Mo3ZnSi5 (P6122, no. 178)
functional: ML-r²SCAN
lowest plasmon energy: 21 eV

Sc5Zn3 (P4/ncc, no. 130)
functional: ML-r²SCAN
lowest plasmon energy: 13 eV

Ba4NTe2 (I4/mmm, no. 139)
functional: ML-r2SCAN+rVV10
lowest plasmon energy: 1 eV

Bi8Rh2Cu (C2/m, no. 12)
functional: ML-r²SCAN
lowest plasmon energy: 15 eV

Zr3Mg4Ga4 (Immm, no. 71)
functional: ML-r²SCAN
lowest plasmon energy: 15 eV

YLuScTcC4 (Imm2, no. 44)
functional: ML-r²SCAN
lowest plasmon energy: 16 eV

Y3Au4Ge4 (Immm, no. 71)
functional: ML-r²SCAN
lowest plasmon energy: 14 eV

CaSnTaNb2 (I-4m2, no. 119)
functional: ML-r²SCAN
lowest plasmon energy: 16 eV

Y2Cu4AlSi3 (P-4m2, no. 115)
functional: ML-r²SCAN
lowest plasmon energy: 16 eV

Sr8In3Ni5GeB2 (P4/nmm, no. 129)
functional: ML-r²SCAN
lowest plasmon energy: 11 eV

Ba6InAl (P4/mmm, no. 123)
functional: ML-r²SCAN
lowest plasmon energy: 8 eV

Mn2In3Sn2 (P-1, no. 2)
functional: ML-r²SCAN
lowest plasmon energy: 13 eV

TiNiRhAg (Pmmm)
functional: ML-r²SCAN
lowest plasmon energy: 11 eV

VMoRh6 (P4/mmm)
functional: ML-r²SCAN
lowest plasmon energy: 9 eV

Zr3Ta3Ti4Be15Ni2 (Pmmm, no. 47)
functional: ML-r²SCAN
lowest plasmon energy: 19 eV

Y3Au4Hg4 (Immm, no. 71)
functional: ML-r²SCAN
lowest plasmon energy: 11 eV